Estimated by a model fitted to DFT

surrogate r2SCAN+rVV10 run on Pnma TiB(001) on Fm-3m Pt(100) finished: work per unit area to separate the interface into two free surfaces = 5.67 J/m²
surrogate r2SCAN+rVV10 run on Fm-3m AcH2(110) on Ama2 Sr2GeSe4(010) (remark: this method failed a lab check: work of separation) finished: work per unit area to separate the interface into two free surfaces = 1.7 J/m²